Machine-learning estimates, not calculations

estimated r2SCAN+rVV10 predicts that the IrO₂(101)/ZrTe(10-11) interface has a work of separation W_sep of 4.16 J/m².
estimated r2SCAN+rVV10 gives the BaAg₅(10-10)/Cu₂CdSiTe₄(110) interface (remark: this method failed a lab check: work of separation) a work of separation W_sep of 1.19 J/m².
estimated r2SCAN+rVV10 gives the Hf(10-10)/Cu₃Au(111) interface a work of separation W_sep of 3.66 J/m².
estimated r2SCAN+rVV10 predicts that the FeAs₂(010)/Rb₂S(110) interface has a work of separation W_sep of 0.41 J/m².